Surrogate-model predictions

Compound, Theory, Remark, Result
monoclinic Ba₂Bi₂O₅ (011) covered by hexagonal Ru (0001), ML-predicted r2SCAN+rVV10, this method failed a lab check: work of separation, work of separation per unit area 1.3 J/m²
orthorhombic KAuO₂ (011) covered by tetragonal La₂O₂Te (101), ML-predicted r2SCAN+rVV10, -, work of separation per unit area 0.91 J/m²
Pnma NiSi(001) on P-3m1 SiTe2(0001), ML-predicted r2SCAN+rVV10, -, work of separation per unit area 1.21 J/m²
cubic LaH₂ (111) covered by hexagonal Hf₂S (101̄0), ML-predicted r2SCAN+rVV10, -, work of separation per unit area 1.45 J/m²
Fm-3m Rb2PtCl6(100) on Fm-3m GeTe(110), ML-predicted r2SCAN+rVV10, -, work of separation per unit area 0.19 J/m²
P-6m2 TaN(10-11) on Im-3m V(110), ML-predicted r2SCAN+rVV10, -, work of separation per unit area 4.72 J/m²
cubic FeNi₃ (100) covered by hexagonal Zn (101̄0), ML-predicted r2SCAN+rVV10, -, work of separation per unit area 3.71 J/m²
tetragonal InGaSb₂ (100) [zincblende (110)] covered by L12 NbIr₃ (110), ML-predicted r2SCAN+rVV10, this method failed a lab check: work of separation, work of separation per unit area 3.04 J/m²
W(110) on Ta-ended TaB2(0001) (aluminium diboride structure), ML-predicted r2SCAN+rVV10, "this method has passed no lab check, and failed one on pairs that react", interface separation energy 5.9 J/m²
Fm-3m PbS(110) on C2/m BiSe2(100), ML-predicted r2SCAN+rVV10, -, work of separation per unit area 0.82 J/m²
palmierite-type Ba₃V₂O₈ (0001) covered by rhombohedral Bi (011̄2), ML-predicted r2SCAN+rVV10, this method failed a lab check: work of separation, work of separation per unit area 0.28 J/m²
orthorhombic SrZrO₃ (101) covered by tetragonal BaTiO₃ (100), ML-predicted r2SCAN+rVV10, -, work of separation per unit area 3.05 J/m²